{"formula": "amorphous La59Ta27Ti14 oxide", "xc": "ML-r2SCAN+rVV10", "remark": "a learned potential made the glass", "mass per unit volume [g/cc]": 6.6}
{"formula": "AuOSc4Sn", "sg": "Cmcm", "xc": "ML-r2SCAN", "room-temperature resistivity [μΩ cm]": 93}
{"formula": "Al5Co2Ti", "sg": "I4/mmm", "xc": "ML-r2SCAN", "bulk modulus B [GPa]": 141}
{"formula": "amorphous Sb25As7Se68", "xc": "ML-r2SCAN", "remark": "a learned potential made the glass", "ε(0)": 21}
{"formula": "chalcopyrite GeMgP2", "case": "oxygen substituting for phosphorus (OP)", "xc": "ML-r2SCAN with HSE06 band edges", "remark": "further charges may be stable", "transition level ε(0/1-) measured from the VBM [eV]": 1.2}
{"formula": "GaNdO3", "sg": "R-3c", "case": "neodymium-on-gallium antisite (NdGa)", "xc": "ML-HSE06", "remark": "further charges may be stable; 4f levels left out", "transition level ε(0/1-) measured from the VBM [eV]": 5.7}
{"formula": "Cu(001)/Li3PO4(010) (lithiophosphate structure) interface", "xc": "ML-r2SCAN+rVV10 with HSE06 band edges", "barrier height Φ_Bn [eV]": 4.1}
{"formula": "amorphous Si66Mo27Sc7 oxynitride with 46% N", "xc": "ML-r2SCAN+rVV10", "remark": "a learned potential made the glass", "mass per unit volume [g/cc]": 3.7}